Machine-learning estimates, not calculations

Na on Hf's site next to interstitial O in m-HfO2 was studied in surrogate HSE06, where its binding energy of the complex formed via Na_Hf(-3) + O_i(0) → Na_Hf–O_i(-3) equals 0.77 eV.

F occupying one O site in the first coordination shell of the Re-on-Al substitution in α-Al2O3 was studied in surrogate HSE06 (remark: shallow levels aren't counted), where its transition level for +4/+3 relative to the VBM equals 0.9 eV.

Within ML-HSE06, Sn on Ca's site next to Ta on Ca's site in alpha-CaF2 is found to have a binding energy (positive if they attract) (Sn_Ca(+2) + Ta_Ca(+2) → Sn_Ca–Ta_Ca(+4)) of -1 eV.

Substitutional Se on the O site in the first coordination shell of Si at a site normally held by Ge in quartz-type GeO2 was studied in ML-HSE06 (remark: shallow levels aren't counted), where its +2/+1 level below the conduction band minimum equals 4.48 eV.

A nearest-neighbor pair of a Li interstitial and F replacing a N atom in wurtzite GaN [P63mc] was studied in ML-predicted HSE06 (remark: shallow levels aren't counted), where its +3/+1 thermodynamic level (from VBM) equals 1.96 eV.

Within ML-r2SCAN, Si-site Cl with an adjacent Si vacancy [-1] in SiC (4H) is found to have a migration barrier of 4.84 eV.

A complex of Te at a Si site and a Mn_i interstitial in diamond cubic Si [Fd-3m] was studied in ML-HSE06 (remark: shallow levels aren't counted), where its +1/0 level below the conduction band minimum equals 0.01 eV.

Within ML-HSE06, the nearest-neighbour configuration of W on the La sublattice and a single N atom replacing O in hexagonal La2O3 is found to have a charge-conserving binding energy for N_O(-1) + W_La(-2) → N_O–W_La(-3) of 0.43 eV.

The Br_O-Ti_Ga complex in β-Ga2O3 was studied in estimated HSE06 (remark: shallow levels aren't counted), where its +2/+1 thermodynamic level (from VBM) equals 2.95 eV.

The H_i defect paired with Cd on the Si sublattice at nearest-neighbour distance in HfSiO4 [I41/amd] was studied in ML-HSE06, where its defect-pair binding energy for Cd_Si(-1) + H_i(+1) → Cd_Si–H_i(0) equals 1.15 eV.

Within surrogate HSE06, one Cu atom in an interstitial position as a nearest neighbour of the O interstitial in HfZrO4 [Pc] (an ordered alloy) is found to have a binding energy for all-neutral constituents of 3.75 eV.

Within estimated HSE06, a complex of La substituting for B and substitutional P on the N sublattice in c-BN (remark: shallow levels aren't counted) is found to have a +4/+2 charge-state transition energy above the VBM of 0.16 eV.

Ca on Al's site next to interstitial Ni in w-AlN was studied in surrogate HSE06 (remark: shallow levels aren't counted), where its +2/+1 ionization level above the VBM equals 0.15 eV.

Al on Zn's site next to S on O's site in wurtzite ZnO was studied in ML-estimated HSE06, where its binding energy at E_F = the valence band's top equals -0.49 eV.

Within ML-estimated HSE06, Co(i) carrying total charge +2 in orthorhombic YF3 is found to have a kinetic barrier to long-range diffusion of 1.68 eV.

Within estimated HSE06, a single Ti atom replacing Si paired with a single Ta atom replacing Si at nearest-neighbour distance in β-Si3N4 (remark: shallow levels aren't counted) is found to have a -1/-2 charge-state transition energy above the VBM of 5.02 eV.

Interstitial Co in the +3 charge state in C (diamond-cubic) was studied in ML-estimated r2SCAN, where its long-range migration barrier equals 2.92 eV.

Within estimated HSE06, the S_O-K_i pair in monoclinic ZrO2 (remark: shallow levels aren't counted) is found to have a ε(+1/0) referenced to the valence band edge of 5 eV.